Machine-learning estimates, not calculations

Within surrogate r2SCAN+rVV10, PbFCl-type BaHCl(001) on a cubic MnO(100) substrate is found to have a work of separation of 0.48 J/m².
rhombohedral Al4C3(0001) on a tetragonal AlGaAs2(001) [zincblende (100)] substrate was studied in surrogate r2SCAN+rVV10, where its work of separation equals 0.75 J/m².
TiSi2(001) [Fddd] on a tetragonal HfSiS(001) substrate was studied in surrogate r2SCAN+rVV10, where its work of separation equals 0.91 J/m².
Within surrogate r2SCAN+rVV10, cubic ScSe(100) on a tetragonal NbP(001) substrate is found to have a work of separation of 2.06 J/m².